Wherever a method is named below, the value is a machine-learned estimate of what it would give, not a calculation or measurement. Some random noise has been added.

Note that the ML-predicted HSE06 binding energy (separated minus paired, all defects neutral) for a single Hf atom replacing Ge with a single Zn interstitial as its nearest neighbour in Ge is 1.2 eV.
According to ML-predicted HSE06, the pair binding energy (neutral charge states, negative if unbound) for silicon with the Li-on-Si substitution sitting right next to Ta at a site normally held by Si equals 3.0 eV.
For a single O adatom and the Se vacancy in adjacent positions in the monolayer WSe2 lattice, the pair binding energy (energy of the isolated neutral defects minus that of the neutral pair) expected from ML-predicted HSE06 is 4.4 eV.
For reference, the ML-predicted r2SCAN relaxed work of separation (cost per unit area of detaching the film, with the impurity on the more favourable face) for the Nb(110)/LiYF4(101) (scheelite structure) interface after the addition of 3.3 atoms of H per square nanometre (remark: not checked against measurements) is 0.33 J/m².
ML-predicted HSE06 predicts the binding energy (neutral pair relative to its separate neutral parts, positive if bound) for bixbyite Sc2O3 with a single N atom replacing O sitting right next to an interstitial Nb atom to be 4.53 eV.
Our ML-predicted HSE06 estimate of the binding energy (separated minus paired, all defects neutral) for the first-neighbour pair formed by a single Li interstitial and a single N interstitial in θ-Al2O3 is 3.7 eV.
The ML-predicted r2SCAN+rVV10 value of the work of separation after relaxation for Tl(0001) on ζ-Fe2N-type W2C(111) with C at 3.4 atoms per nm² between them (remark: this method has passed no lab check, and failed one on pairs that react) is 1.6 J/m2.
For Hf on Ge(110) with the Cl_i defect at the interface (remark: an idealized interface), the ML-predicted r2SCAN segregation energy (minimum dopant energy over interface sites minus its energy within the semiconductor) is -3.2 eV.
